Machine-learning estimates, not calculations

1. P63/mmc Ti3AlC2(0001) on Fm-3m Pt(111): estimated r2SCAN+rVV10 work of separation 6.04 J/m²
2. Rh (110) grown on PbTi3O7 (100): estimated r2SCAN+rVV10 (remark: this method failed a lab check: work of separation) work of separation 1.37 J/m²
3. Fm-3m Ac(111) on P63/mmc Ta2AlC(0001): estimated r2SCAN+rVV10 work of separation 3.02 J/m²
4. MoP (0001) grown on MgGeP2 (110): estimated r2SCAN+rVV10 (remark: this method failed a lab check: work of separation) work of separation 3.64 J/m²
5. Ti5Si3 (10-10) grown on PdAs2 (110): estimated r2SCAN+rVV10 work of separation 3.26 J/m²
6. Pt (111) grown on La2O2Te (101): estimated r2SCAN+rVV10 (remark: this method failed a lab check: work of separation) work of separation 1.15 J/m²
7. InBi (102) grown on Ta2N (10-10): estimated r2SCAN+rVV10 work of separation 2.04 J/m²
8. I41md NbP(101) on Pm-3m NdCd(100): estimated r2SCAN+rVV10 work of separation 3.35 J/m²
9. FePt (101) grown on Y2C (0001): estimated r2SCAN+rVV10 work of separation 3.47 J/m²
10. Cmcm HfGe2(010) on F-43m TaRuSb(110): estimated r2SCAN+rVV10 (remark: this method failed a lab check: work of separation) work of separation 2.73 J/m²
11. Pm-3m PrB6(111) on Pm-3m CoGa(110): estimated r2SCAN+rVV10 work of separation 2.11 J/m²
12. Bi12SiO20 (110) grown on HfS3 (001): estimated r2SCAN+rVV10 work of separation 0.29 J/m²
13. CoGa3 (001) grown on HgIn (10-14): estimated r2SCAN+rVV10 work of separation 1.93 J/m²
14. Ge2ON2 (100) grown on Sr2Ta2O7 (010): estimated r2SCAN+rVV10 work of separation 0.86 J/m²
15. Cs2SnCl6 (111) grown on SrO (100): estimated r2SCAN+rVV10 work of separation 0.36 J/m²
16. Imm2 Cu2GeTe3(101) on R-3m Ge4As2Te7(0001): estimated r2SCAN+rVV10 (remark: this method failed a lab check: work of separation) work of separation 0.49 J/m²
17. RbLuO2 (10-14) grown on AcCl3 (10-10): estimated r2SCAN+rVV10 work of separation 0.6 J/m²
18. Ce(001) on Ca-ended CaSnO3(010) (orthorhombic perovskite structure): estimated r2SCAN+rVV10 (remark: this method failed a lab check: a work of adhesion's change between two substrates) work of separation 1.65 J/m²
19. WC (11-20) grown on AgGaS2 (103): estimated r2SCAN+rVV10 (remark: this method failed a lab check: work of separation) work of separation 2.6 J/m²
20. WSi2 (101) grown on TiTe2 (0001): estimated r2SCAN+rVV10 work of separation 0.6 J/m²
21. MoP (0001) grown on 4H SiC (0001)A: estimated r2SCAN+rVV10 (remark: this method failed a lab check: work of separation) work of separation 5.5 J/m²
22. HoRh (111) grown on FeNi3 (111): estimated r2SCAN+rVV10 work of separation 3.54 J/m²
23. CaH2 (011) grown on CaZnF4 (101): estimated r2SCAN+rVV10 work of separation 1.54 J/m²
24. Ti3AlN (111) grown on MgNb2O6 (100): estimated r2SCAN+rVV10 (remark: this method failed a lab check: work of separation) work of separation 1.62 J/m²
25. ZrO2 (100) (polar orthorhombic hafnia structure) with a CuAu (101) overlayer: estimated r2SCAN+rVV10 (remark: this method failed a lab check: a work of adhesion's change between two substrates) work of separation 0.92 J/m²
26. P42/mnm SnO2(101) on C2/c SnNb2O6(100): estimated r2SCAN+rVV10 work of separation 0.87 J/m²
27. TaB2 (10-11) grown on FeNi3 (110): estimated r2SCAN+rVV10 work of separation 3.81 J/m²
28. Cmcm Fe3Al2Si4(001) on Pnma MoO3(100): estimated r2SCAN+rVV10 (remark: this method failed a lab check: work of separation) work of separation 2.16 J/m²
29. Fd-3m Ge(100) on Fm-3m ScN(100): estimated r2SCAN+rVV10 work of separation 0.97 J/m²
30. TiSi2 (001) [Fddd] grown on CaZrO3 (010): estimated r2SCAN+rVV10 (remark: this method failed a lab check: work of separation) work of separation 1.52 J/m²
31. Cmcm LaRh(010) on R-3 Pd20Te7(11-20): estimated r2SCAN+rVV10 work of separation 2.27 J/m²
32. NbN (110) (rock salt structure) with an AgMg (110) overlayer: estimated r2SCAN+rVV10 (remark: this method has passed no lab check, and failed one on pairs that react) work of separation 2.51 J/m²